ML estimates for known or invented materials:

Formula  Theory  Remark  Work of adhesion Wad for rigid separation [J m⁻²]
interface between RuTa and amorphous ZrO2, interfacial oxygen 4.5 nm⁻²  ML-r2SCAN  a learned potential made the glass  3.53
interface between AuHf and amorphous HfSiO4  ML-r2SCAN  a learned potential made the glass  2.06
interface between Ti3Ta and amorphous ZrO2, interfacial oxygen 7 nm⁻²  ML-r2SCAN  a learned potential made the glass  3.52
interface between MnTi and amorphous Al2O3  ML-r2SCAN  a learned potential made the glass  3.31
interface between Mg3Zr and amorphous SiO2  ML-r2SCAN  a learned potential made the glass  1.16
crystalline TaWC2 on amorphous HfO2 with 4.5 O/nm² between them  ML-r2SCAN  a learned potential made the glass  2.96
interface between crystalline TiTaN2 and amorphous SiO2  ML-r2SCAN  a learned potential made the glass  0.46
interface between W3Si and amorphous Al2O3, interfacial oxygen 4.5 nm⁻²  ML-r2SCAN  a learned potential made the glass  2.19